| compound | symmetry | case | functional | remark | result |
|---|---|---|---|---|---|
| orthorhombic Ga2AlN3 | Imm2 | missing N atom (v_N) | ML-r²SCAN with HSE06 band edges | further charges may be stable | transition level above valence band (0/-1) 3.57 eV |
| BaTi10O20 | P-1 | at 300 K | ML-r²SCAN+U | - | isotopically pure lattice thermal conductivity 2.82 W/(m K) |
| non-crystalline NiTaN (atomic ratio Ni:Ta:N = 74:9:17) | - | - | ML-DFT-r2SCAN | a learned potential made the glass | formation energy -0.02 eV/atom |
| CuAg2O4 | Fd-3m | - | ML-r²SCAN+U | - | bulk modulus 145 GPa |
| Mo3Ca–amorphous ZrO2 interface | - | - | ML-DFT-r2SCAN | a learned potential made the glass | unrelaxed work of separation 2.91 J/m² |
| orthorhombic SnPr4O7 | Pmn21 | (1 0 0) face, from the bulk band edges | ML-DFT-r2SCAN | 4f levels left out | ionization potential 4.59 eV |
| C30H26N12S2 | P-1 | - | ML-r²SCAN+rVV10 | - | mean lattice thermal conductivity with one isotope of each element at 300 K by the Boltzmann equation in r2SCAN 1.57 W/(m K) |
| non-crystalline GeAsTeSe (atomic ratio Ge:As:Te:Se = 38:29:18:15) | - | - | ML-r²SCAN+D3 | a learned potential made the glass | formation energy 0.04 eV/atom |
| rhombohedral CdMg4Se5 | R3m | Cd-site Nd (Nd_Cd) | ML-r²SCAN with HSE06 band edges | further charges may be stable; 4f levels left out | transition level above valence band (+1/0) 2.66 eV |
| Zn4Te3S | P-4m2 | (112) surface | ML-RPBE | - | adsorption energy of H by RPBE 1.46 eV |
| NaRhI4 | C2/m | - | ML-r²SCAN+rVV10 | - | energy of formation -0.64 eV per atom |
| amorphous Hf47Al32Pb17Si4 oxide | - | - | ML-r²SCAN with HSE06's shift | a learned potential made the glass; this method failed a lab check | estimated Tauc gap 4.29 eV |